The following values are all machine-learning estimates of the named functional's results, rather than calculations or measurements. Some random noise has been added.

Q: What is the estimated HSE06 binding energy E<sub>b</sub> (> 0 is attractive) for neutral defects for a vacancy of Ge next to interstitial Ag in zinc-blende SiGe (F-43m, an ordered alloy)? A: 3.19 eV.
Modelling a complex of a nitrogen dopant on a germanium site and a sulfur dopant on a silicon site in zinc-blende Si$_{0.5}$Ge$_{0.5}$ (atomically ordered alloy) with estimated HSE06, one finds that the binding energy (positive if they attract) (between neutral defects) is 2.9 eV.
Within estimated HSE06, the total cluster binding energy for the SNV cluster in diamond-cubic Ge (remark: all defects neutral) comes to about 4.1 eV.
Estimated HSE06 puts the binding energy (positive if they attract) (between neutral defects) for a complex of a substitutional tellurium impurity and an interstitial niobium atom in silicon-I at 0.5 eV.
Question: For a hafnium–zinc defect pair (Hf_i–Zn_i) in zinc-blende Si0.5Ge0.5 (an ordered alloy), what is the binding energy of the complex (neutral defects, positive = bound) in estimated HSE06? Answer: about 0.79 eV.
In the estimated HSE06 description of a pair made of a phosphorus-for-germanium substitution and a nitrogen interstitial in zincblende Si0.5Ge0.5 (an ordered alloy), the Eb (neutral defects, positive = bound) is 1.8 eV.
If estimated HSE06 is used for a vacancy decorated with one Sb and one Ga on adjacent substitutional sites in diamond cubic Si (Fd-3m), the resulting total complex binding energy (summed formation energies of the neutral constituents minus that of the neutral cluster) is 3.00 eV.
